1. ZrSnGeS₆ in P2₁, No. 4: ML-r2SCAN+rVV10 and r2SCAN average longitudinal optical (LO) phonon energy 31.3 meV
2. Sr3Cu2O5 in Immm: ML-r2SCAN+U average longitudinal optical (LO) phonon energy 54.2 meV
3. H3P7O9 in P-1: ML-r²SCAN average longitudinal optical (LO) phonon energy 71.3 meV
4. GdIn₁₇Ga₁₈As₃₆ in P4̄m2, No. 115: ML-r2SCAN+rVV10 and r2SCAN average longitudinal optical (LO) phonon energy 29.4 meV
5. SrZnGa₂S₅ in Pna2₁, No. 33: ML-r²SCAN average longitudinal optical (LO) phonon energy 30.6 meV
6. SnB₂O₃F₂ in P31m, No. 157: ML-r²SCAN average longitudinal optical (LO) phonon energy 60.2 meV
7. TlSmW₂O₈ in C2/m, No. 12: ML-r²SCAN average longitudinal optical (LO) phonon energy 46.2 meV
8. Ca₂Sr₂Sb₃ in P2, No. 3: ML-r2SCAN+rVV10 and r2SCAN average longitudinal optical (LO) phonon energy 18.9 meV
9. Pb₂Nb₂TeO₁₀ in Pbca, No. 61: ML-r²SCAN average longitudinal optical (LO) phonon energy 54.2 meV
10. Sr₄SbNS in Cmcm, No. 63: ML-r2SCAN+rVV10 and r2SCAN average longitudinal optical (LO) phonon energy 27.5 meV
11. MgZnAs₂Se₃S₃ in R3̄, No. 148: ML-r2SCAN+rVV10 and r2SCAN average longitudinal optical (LO) phonon energy 29.4 meV
12. ScSbO₄ in Pnc2, No. 30: ML-r²SCAN average longitudinal optical (LO) phonon energy 79.5 meV